compound	space group	system	method	formation enthalpy [eV]
K2CdH16C12O8	Pbcn	neutral K vacancy, K-rich	ML-r2SCAN	4.8
WFeLaBaO₆	#4	neutral W vacancy, under tungsten-rich conditions	ML-r²SCAN+U	2.4
Ta₄Ga₅O₁₂	#12	neutral O vacancy, under oxygen-rich conditions	ML-r2SCAN	5.0
Ti2NbGe	Cmcm	neutral Ti vacancy, Ti-rich	ML-PBEsol	2.7
TlZr₄Sb₂	#194	neutral Sb vacancy, under antimony-rich conditions	ML-r2SCAN	4.1
PtCoSr₂O₆	#2	neutral Co vacancy, under cobalt-rich conditions	ML-r²SCAN+U	4.5
Mg₂CaSe₃	#164	neutral Se vacancy, under selenium-rich conditions	ML-r²SCAN+rVV10	4.7
SnPa	#71	neutral Sn vacancy, under tin-rich conditions	ML-r2SCAN	2.4
cubic Ca₃AsN	-	neutral N vacancy, under nitrogen-rich conditions	ML-r2SCAN	3.6
BaCuO2	P63/mmc	neutral O vacancy, O-rich	ML-r2SCAN	2.1
Mo₃Ag₂Se₄	#2	neutral Ag vacancy, under silver-rich conditions	ML-r2SCAN	0.2
Ag₂Si₄O₉	#2	neutral O vacancy, under oxygen-rich conditions	ML-r2SCAN	4.5
Al₂Ag₃Rb	#191	neutral Al vacancy, under aluminum-rich conditions	ML-r2SCAN	0.8
AlZnNaS₃	#9	neutral S vacancy, under sulfur-rich conditions	ML-r2SCAN	3.6
AgSbO₃ (silver metaantimonate)	#2	neutral O vacancy, under oxygen-rich conditions	ML-r2SCAN	2.3
InY₈	#139	neutral In vacancy, under indium-rich conditions	ML-r2SCAN	2.8